## CsKBe2As2 (P4mm)
ML-r2SCAN+rVV10 results
distance to the next valence band: 0.00 eV

## GaTa$_{3}$O$_{9}$ (Pmma)
ML-DD-r2SCANH with spin-orbit coupling results
excess of the least direct gap over the band gap by DD-r2SCANH: 0.04 eV

## In2AsP (R3m), Sn on In's site
ML-r2SCAN+rVV10 with HSE06 band edges results
remark: further charges may be stable
transition level below conduction band (+1/0): 0.0 eV

## PbTi4O9 (Pmmn), Ti vacancy
ML-hybrid DFT (HSE06) results
remark: further charges may be stable
transition level below conduction band (+1/0): 3.1 eV

## La4Al28Ag5Au15 (Imm2)
ML-DFT (r2SCAN) results
absorption of a small sphere in water (400 to 700 nm): 14 μm²/μm³

## LaNi$_{2}$Cu$_{2}$ (Fddd)
ML-DFT (r2SCAN) results
reflectance (650 nm): 58 %

## Ta$_{3}$Ga$_{2}$Ni$_{4}$Pd$_{3}$Rh$_{4}$ (I4/mmm)
ML-DFT-PBEsol results
Young's modulus: 247 GPa

## CaBeVO$_{4}$F (C2/c)
ML-r2SCAN with spin–orbit coupling results
r2SCAN gap with the coupling: 3.8 eV